At the ML-r2SCAN+rVV10 with HSE06 band edges level, cubic GaAs (110) on orthorhombic PbBr2 (100) shows a VBM of GaAs relative to PbBr2 of 2.19 eV.
At the ML-r2SCAN+rVV10 with HSE06 band edges level, P42/mnm TiO2(110) on I-42d CdSnP2(101) shows a VBM of TiO2 relative to CdSnP2 of -2.49 eV.